README: all listed values are machine-learned estimates of what the stated method would give and should not be cited as calculations or measurements. Some random noise has been added.

With estimated HSE06, the total neutral-cluster binding energy for the PAl3V complex in Si is 4.84 eV.
Using estimated r2SCAN, we find that the interfacial dopant segregation energy for the Zn_i defect at the ZrSi2/SiGe(001) interface (remark: an idealized interface) is -2.3 eV.
The entry for the nearest-neighbour configuration of the C-on-Ge substitution and one Pd atom in place of a host Ge atom in SiGe, ordered as zinc blende (the real alloy is random) records the estimated HSE06 pair dissociation energy (energy needed to split the neutral pair into isolated neutral defects) as 0.2 eV.
Modelling an interface holding Zr at 6.3 atoms per nm² between CuAu(101) and rock salt-type LiF(001) (remark: this method failed a lab check: a work of adhesion's change between two substrates) with estimated r2SCAN+rVV10, one finds that the relaxed work of separation (impurity left on the energetically preferred surface) is 0.9 J/m2.
In estimated HSE06, the pairing energy (isolated neutral defects minus neutral pair, positive if bound) associated with a complex of N occupying one Se site and a single Co adatom at nearest-neighbour separation in monolayer WSe2 is about 2.69 eV.
Next is In(101) deposited over 8.6 atoms/nm² of F on B-ended VB2(0001) (aluminium diboride structure) (remark: this method has passed no lab check, and failed one on pairs that react), where estimated r2SCAN+rVV10 puts the relaxed interfacial work of separation at 1.47 J/m2.
Using estimated HSE06, we find that the sequential binding energy (energy with which the preformed neutral cluster holds one further neutral interstitial) for the defect in Si made by adding one Pd atom in an interstitial position to the dopant-decorated vacancy Zn4V is 2.0 eV.
For reference, the estimated r2SCAN relaxed separation work for Sr(001) in contact with CrB-type YSi(010) across an interface containing 2.7 atoms/nm² of O (remark: not checked against measurements) is 1.0 J/m2.
Within the estimated r2SCAN approximation, the work of adhesion (energy per area to part the interface into relaxed surfaces, leaving the impurity where the energy is lower) for a film of Pb(111) on ruthenium diboride-type RuB2(110) with an amount of C equivalent to 0.40 ML at the interface (remark: not checked against measurements) takes the value about 1.4 J/m2.
Going by estimated HSE06, the binding energy (energy released when two neutral defects form a neutral pair) for a pair of adjacent defects in Si (Fd-3m) comprising the Zn_i defect and interstitial B should be 1.47 eV.
Q: What is the estimated r2SCAN interface segregation energy (referenced to the dopant inside the semiconductor, negative if the best interface site attracts it) for a substitutional Se atom placed at the Pt2Ge (Fe2P type)-on-Ge(111) interface (remark: an idealized interface)? A: -1.1 eV.
The work of separation after relaxation obtained with estimated r2SCAN for TiAl(101) bonded to ZrO2-ended BaZrO3(001) (cubic perovskite structure) with C at 8.0 atoms per nm² in between (remark: not checked against measurements) is about 0.93 J/m².
Estimated r2SCAN interfacial work of separation (both surfaces relaxed, impurity retained by the one that binds it more strongly) for the Pt(111)/baddeleyite-type HfO2(-111) junction incorporating 2.3 atoms of S per square nanometre (remark: not checked against measurements): about 0.2 J/m2.
For the work of separation after relaxation for TiAl(101) deposited over Cl at an areal density of 8.9 nm^-2 on fluorite-type CaF2(111) (remark: not checked against measurements), the estimated r2SCAN value is 0.1 J/m².
For CeO2 with one Na atom in an interstitial position sitting right next to W occupying one Ce site, the binding energy (cost of moving the two defects far apart, all species neutral) expected from estimated HSE06 is 0.93 eV.
Estimated bulk-to-interface transfer energy (dopant energy at the best interface site minus that in the semiconductor) for the In_Si substitutional defect at the boundary between Si(001) and a film of amorphous Sc0.6La0.4O1.5 (remark: an idealized interface; a learned potential made the glass) (estimated r2SCAN): -0.3 eV.
